formula  symmetry  theory  distance to the next conduction band [eV]
C$_{7}$H$_{7}$CaSO$_{6}$  #4  ML-r2SCAN+rVV10  0.0
GeSi$_{2}$N$_{4}$  #148  ML-r2SCAN+rVV10  0.3
Be3H5F  P2/m  ML-r²SCAN  0.3
ZnInAlSe$_{2}$S$_{2}$  #5  ML-r²SCAN  1.1
Rb3ScSb2O6  P-3m1  ML-r²SCAN  0.8
Sr$_{3}$Al$_{5}$Hg$_{2}$S$_{5}$I$_{5}$  #156  ML-r2SCAN+rVV10  0.2
K$_{2}$TiW$_{3}$O$_{12}$  #164  ML-r²SCAN  0.0
KTbP$_{4}$O$_{12}$  #14  ML-r²SCAN  0.6
Sr$_{4}$SbPO  #107  ML-r2SCAN+rVV10  0.4
dicesium disulfide  #55  ML-r2SCAN+rVV10  0.0
Sr3Th2HfP6  C2/m  ML-r²SCAN  0.7
Ba$_{3}$Cd$_{3}$PdO$_{8}$  #166  ML-r²SCAN  0.5
Fr2K3AtO6  C2/m  ML-r²SCAN  3.3
Na$_{3}$Sc$_{3}$Po$_{4}$Te$_{2}$  #2  ML-r2SCAN+rVV10  0.1
S$_{14}$H$_{12}$ClCuN$_{2}$O$_{4}$  #15  ML-r2SCAN+rVV10  0.0
C$_{11}$H$_{20}$N$_{2}$O$_{4}$  #2  ML-r2SCAN+rVV10  0.1